Estimates for ideal, clean interfaces

| Formula | Theory | Remark | Work of separation W_sep [J/m2] |
|---|---|---|---|
| I4/mcm Hf2Si(101) on Cmcm HfTe5(010) | ML-predicted r²SCAN+rVV10 | - | 1.4 |
| Pm-3m MgAu(111) on P63/mcm Zr5Si3(0001) | ML-predicted r²SCAN+rVV10 | - | 3.26 |
| cubic CuAu3 (100)/cubic BaZrO3 (100) | ML-predicted r²SCAN+rVV10 | this method failed a lab check: work of separation | 1.51 |
| Pnma Cr3C2(001) on P6/mmm VB2(10-12) | ML-predicted r²SCAN+rVV10 | - | 5.03 |